Values estimated by a neural network (not calculations):

ML-r2SCAN+rVV10 run on Ba2MgSnSe4 (barium magnesium tin selenide) [P2/m] finished: predicted smallest same-k valence-to-conduction gap with SOC = 1.56 eV
ML-r2SCAN+rVV10 run on Gd2SnTe4 (gadolinium tin telluride) [P21/m] finished: predicted smallest same-k valence-to-conduction gap with SOC = 0.69 eV
ML-DFT-HSE06 run on Ba2SrTeO6 [Fm-3m] finished: predicted smallest same-k valence-to-conduction gap with SOC = 5.42 eV
ML-DFT-r2SCAN run on HfTa(AsO4)3 [R3c] finished: predicted smallest same-k valence-to-conduction gap with SOC = 4.46 eV
ML-DFT-HSE06 run on Cs5AsO [Immm] finished: predicted smallest same-k valence-to-conduction gap with SOC = 0.88 eV
ML-DFT-HSE06 run on GaSnS2At [P21/m] finished: predicted smallest same-k valence-to-conduction gap with SOC = 1.78 eV
ML-r2SCAN+rVV10 run on Ca2PbCl6 [P-31m] finished: predicted smallest same-k valence-to-conduction gap with SOC = 3.80 eV
ML-DFT-HSE06 run on RbNaLiBr3 (rubidium sodium lithium bromide) [Cmcm] finished: predicted smallest same-k valence-to-conduction gap with SOC = 5.31 eV
ML-DFT-r2SCAN run on Na2SiN2 [Ibam] finished: predicted smallest same-k valence-to-conduction gap with SOC = 3.20 eV
ML-DFT-HSE06 run on BiCdS2 (bismuth cadmium sulfide) [C2/m] finished: predicted smallest same-k valence-to-conduction gap with SOC = 0.78 eV
ML-r2SCAN+rVV10 run on CsNaZnS2 (cesium sodium zinc sulfide) [P-1] finished: predicted smallest same-k valence-to-conduction gap with SOC = 3.03 eV
ML-DFT-HSE06 run on GdCdSbO [Pna21] finished: predicted smallest same-k valence-to-conduction gap with SOC = 1.10 eV